Estimates, from a fitted model

For each compound: ML-estimated direct gap [electronvolts]; ML-estimated static dielectric constant; ML-estimated highest phonon frequency [cm⁻¹]
Cu4TiS4 (space group F-43c) | 1.71, 10, 424
ZnIn2O4 | 3.40, 10, 620
Sr6Mg4Si4Ge | 0.44, 25, 287
Si0.95Ge0.05O2 | 7.73, 4.6, 1185
AgIn0.9Sn0.1O2 | 2.84, 11, 636
V0.97P0.03O1.01 | 1.62, 14, 506
Ta0.75Hf0.5N0.25O1.5 | 1.57, 18, 756
Sb2H18C3Cl9N3 | 4.30, 6.4, 2834